Source of all values: a machine-learned model estimating the named method's output, not calculations or measurements. Some random noise has been added.

We consider a single Hf interstitial attached to a monovacancy with three N substituted in its first shell in diamond-cubic Ge (remark: all defects neutral), for which the ML-predicted HSE06 interstitial-to-cluster binding energy is 4.7 eV.
Within ML-predicted HSE06, the attachment energy (one extra neutral interstitial joining a neutral cluster, positive if bound) for one B atom in an interstitial position bound to the vacancy-dopant cluster As2V in germanium comes to 4.5 eV.
With the ML-predicted HSE06 functional, the E_bind (positive = bound) for neutral defects for an interstitial boron atom next to an interstitial hydrogen atom in zinc-blende SiGe (F-43m, #216, long-range-ordered alloy) works out to about 2.62 eV.
The ML-predicted HSE06 number for the complex binding energy for neutral defects (> 0 is attractive) of Co on Si's site next to Sc on Si's site in zinc-blende SiGe (F-43m, an ordered alloy) is 0.6 eV.
In the case of a Ni–C defect pair (Ni_Ge–C_Ge) in germanium (Ge), the binding energy for neutral pair from neutral constituents (energy released on pairing) from ML-predicted HSE06 is about 0.16 eV.
In ML-predicted HSE06, the neutral-interstitial binding energy associated with the SeV cluster in diamond-cubic Ge after capturing interstitial Mn is 3.3 eV.
For Sn on Si's site next to Sn on Si's site in diamond cubic Si (Fd-3m), the Eb for neutral pair from neutral constituents (positive if bound) expected from ML-predicted HSE06 is about -0.2 eV.
Density functional theory with ML-predicted HSE06 puts the association energy for neutral defects (energy cost of separating the pair) for the (Na_Si + Fᵢ) complex in zinc-blende Si₀.₅Ge₀.₅ (atomically ordered alloy) at 2.10 eV.
Next is a complex of an interstitial S atom and an interstitial vanadium atom in diamond cubic Si, where ML-predicted HSE06 puts the binding energy Eb (neutral defects, isolated defects minus complex) at 0.7 eV.
For the Ti interstitial held at the dopant-decorated vacancy InV in diamond cubic Si (Fd-3m), we find the ML-predicted HSE06 attachment energy (one extra neutral interstitial joining a neutral cluster, positive if bound) to be 2.1 eV.
With the ML-predicted HSE06 functional, the interstitial detachment energy (cost of moving the added interstitial far from the cluster, all species neutral) for the complex formed when interstitial Sc joins a vacant site bordered by three S in substitutional positions in diamond cubic Si works out to 2.7 eV.
In the case of Al on Ge's site next to interstitial Au in diamond-cubic Ge (Fd-3m), the binding energy Eb (positive means attraction) for neutral defects from ML-predicted HSE06 is 1.0 eV.
Next is a P(Ge)-Zn(Ge) pair in zincblende SiGe (No. 216, ordered alloy phase), where ML-predicted HSE06 puts the pair binding energy for neutral pair from neutral constituents (positive means attraction) at 1.1 eV.
